Q: What does ML-r²SCAN+rVV10 and r²SCAN give for BaLaPS (R3m)?
A: The maximum longitudinal piezoelectric modulus e is 0.16 C/m2.

Q: What does ML-DFT-r2SCAN give for MnTc5Ge2W2 (P42/mmc)?
A: The binding energy per atom relative to free atoms (SOC included) is 5.77 eV per atom.

Q: What does ML-DFT-r2SCAN give for Ba$_2$Zr$_3$SnIr$_3$Rh$_6$ (Cmmm, no. 65)?
A: The imaginary part of the relative permittivity at 633 nm is 21.2.

Task: estimate the ML-r²SCAN+SOC result for C$_{15}$H$_{12}$ClF$_2$N$_3$O$_3$ (P$\bar{1}$, no. 2).
Answer: conduction-band spin splitting 0.0 meV

Q: What does ML-DFT-r2SCAN give for ZnMnCr$_4$Se$_8$ (F$\bar{4}$3m, no. 216)?
A: The phonon contribution to the Helmholtz free energy (T = 1000 K) is -376 meV atom⁻¹.

Task: estimate the ML-DFT-r2SCAN result for Na$_2$YAcF$_8$ (I$\bar{4}$m2, no. 119).
Answer: electron effective mass in the ab plane 0.55 mₑ

Q: What does ML-DFT-r2SCAN give for Mg$_4$Pd$_2$Cu$_3$ (P$\bar{3}$m1, no. 164)?
A: The ρ$_{0λ}$ along the best axis is 9.0 ×10⁻¹⁶ Ω m².

Task: estimate the ML-r²SCAN+rVV10 result for Ca2La4Zn6Ag9S6 (Cm).
Answer: elastic constant C$_{12}$ 52 GPa

Task: estimate the ML-r²SCAN+rVV10 result for the hexagonal MgB$_2$(10$\bar{1}$0)/rock-salt MgO(100) interface.
Answer: interface dipole barrier 2.31 eV

Q: What does ML-r²SCAN+U+rVV10 give for Ni(AsF6)2 (P-1)?
A: The maximum local magnetic moment is 1.78 μ_B.

Task: estimate the ML-DFT-HSE06 result for Cd$_2$In$_2$S$_5$ (P2$_1$, no. 4).
Answer: predicted direct band gap 2.28 eV

Task: estimate the ML-DFT-r2SCAN result for RbBe$_2$B$_5$C$_{12}$ (Fmm2, no. 42) (at 300 K).
Answer: phonon frequency below which 90% of the heat is carried 536 cm⁻¹

Q: What does ML-DFT-r2SCAN give for Hf$_3$Ni$_2$Rh$_9$ (Immm, no. 71)?
A: The ε$_2$^inter(1.25 eV) is 46.8.

Task: estimate the ML-DFT-r2SCAN result for Ba$_3$Ga$_3$AsSi$_2$O$_{14}$ (P321, no. 150).
Answer: maximum energy harvesting figure of merit 4.21 GPa

Task: estimate the ML-DFT-r2SCAN result for CuMgSiO$_4$ (Imma, no. 74).
Answer: mean sound velocity v$_m$ 4.91 km s⁻¹

Q: What does ML-r²SCAN+rVV10 shifted to the HSE06 gap give for C7F12ClSiO6 (P-1)?
A: The direct absorption onset at α = 10 μm⁻¹ is 4.43 eV.